Surrogate-model predictions

We ran ML-predicted HSE06 on chlorine replacing a sulfur atom next to a scandium atom occupying a tungsten site in bulk 2H-WS2 and found that its binding energy (positive if they attract) (Cl_S(+1) + Sc_W(-2) → Cl_S–Sc_W(-1)) is 1.56 eV.
We ran ML-predicted HSE06 on a Sb_In substitution next to Ti substituting for In in bixbyite In2O3 and found that its binding energy (positive if they attract) (Fermi level at the host's own trapped hole's level) is -0.56 eV.
When Hf on Ga's site next to a vacancy of N in wurtzite GaN is calculated with ML-HSE06, the binding energy, neutral complex from neutral partners is 1.17 eV.
We ran ML-estimated HSE06 on Be at an interstitial site and Ba on the Hf sublattice on neighbouring sites in o-HfO2 (space group Pca21) and found that its binding energy associated with Ba_Hf(-2) + Be_i(0) → Ba_Hf–Be_i(-2) is 0.55 eV.
When a pair made of substitutional hafnium on the boron site and an interstitial vanadium atom in cubic BN is calculated with ML-predicted DFT-HSE06, the binding energy ((Hf_B-vanadium_i) (q = +2) from Hf_B (q = +1) + vanadium_i (q = +1), positive if bound) is 0.27 eV.
We ran surrogate HSE06 on a single Ni interstitial paired with the O monovacancy at nearest-neighbour distance in ZrSiO4 (space group I41/amd) and found that its complex binding energy for total charge -2 is 1.7 eV.
When a nearest-neighbor pair of a Cr interstitial and substitutional O on the N sublattice in wurtzite AlN (space group P63mc) is calculated with ML-predicted HSE06, the complex binding energy with E_F at mid-gap is -0.59 eV.
We ran ML-HSE06 on the Zn-on-Si substitution paired with P substituting for Si at nearest-neighbour distance in alpha-quartz SiO2 and found that its energy released by the reaction P_Si(-1) + Zn_Si(-2) → P_Si–Zn_Si(-3) is -0.52 eV.